# Neural-network predictions (not first-principles results)

ML-r2SCAN run on anticotunnite lithium oxide, temperature: 300 K finished: monoisotopic lattice thermal conductivity = 3.9 W/(m K)
ML-r2SCAN run on monoclinic K2NaNdTm2O6 [Pc], temperature: 300 K finished: monoisotopic lattice thermal conductivity = 3.7 W/(m K)
ML-r2SCAN+rVV10 run on orthorhombic Ba5Ti2As6 [Pbam], temperature: 300 K finished: monoisotopic lattice thermal conductivity = 1.79 W/(m K)
ML-r2SCAN run on triclinic Sr6Y4Ta3Sb3O24 [P-1], temperature: 300 K finished: monoisotopic lattice thermal conductivity = 1.86 W/(m K)
ML-r2SCAN+rVV10 run on HgZn4Te5 [R3m], at 300 K finished: monoisotopic lattice thermal conductivity = 2.91 W/(m K)
ML-r2SCAN+U run on monoclinic Rh2CoGeO6 [P21/c], temperature: 300 K finished: monoisotopic lattice thermal conductivity = 16.1 W/(m K)
ML-r2SCAN+rVV10 run on AsPSe3 [Ima2], at 300 K finished: monoisotopic lattice thermal conductivity = 1.01 W/(m K)
ML-r2SCAN+rVV10 run on tetragonal Ag2ZnSiTe4 [I-42m] finished: isotopically pure average lattice thermal conductivity at 300 K (r2SCAN, BTE) = 1.25 W/(m K)
ML-r2SCAN+rVV10 run on monoclinic MgBe7S8 [C2], temperature: 300 K finished: monoisotopic lattice thermal conductivity = 36 W/(m K)
ML-r2SCAN+rVV10 run on tetragonal Ra2PuS6 [P42/nmc], temperature: 300 K finished: monoisotopic lattice thermal conductivity = 1.80 W/(m K)
ML-r2SCAN+rVV10 run on tetragonal KCuHgSiS4 [I-4], temperature: 300 finished: isotopically pure average lattice thermal conductivity at 300 K (r2SCAN, BTE) = 0.84 W/(m K)
ML-r2SCAN run on Al2BAs3 [Pbam], at 300 K finished: monoisotopic lattice thermal conductivity = 37 W/(m K)